ML-DFT-r2SCAN gives AlRh₂Mn₂ in #139 a free-carrier plasma frequency of 3.14 eV. ML-DFT-r2SCAN gives V₆ZrGe₄ in #166 a free-carrier plasma frequency of 2.48 eV. ML-DFT-r2SCAN gives Pt₈K₂Rb in #194 a free-carrier plasma frequency of 3.89 eV. ML-r2SCAN+rVV10, from the Fermi surface predicts that Ca4Sb3S in R-3m has a mean intraband plasma frequency of 3.67 eV. ML-DFT-r2SCAN gives Pd₂Ir₃Ga₇₅ in #8 a free-carrier plasma frequency of 3.27 eV. ML-DFT-r2SCAN predicts that Ni₃VP₄Sn₁₆ in #6 has a free-carrier plasma frequency of 2.65 eV. ML-DFT-r2SCAN gives AlZn₂Pt₂NiZr₃ in #38 a free-carrier plasma frequency of 3.48 eV. ML-DFT-r2SCAN gives Pd₄Se in #43 a free-carrier plasma frequency of 2.70 eV. ML-DFT-r2SCAN predicts that MoMgGe₄ in #216 has a free-carrier plasma frequency of 2.53 eV. ML-DFT-r2SCAN predicts that PdZn₃Y₄ in #123 has a free-carrier plasma frequency of 3.93 eV. ML-DFT-r2SCAN gives Cu6ZnAl5 in Cmmm a free-carrier plasma frequency of 6.93 eV. ML-DFT-r2SCAN predicts that Hf2SiNi3SbAs in I4/mmm has a free-carrier plasma frequency of 2.71 eV.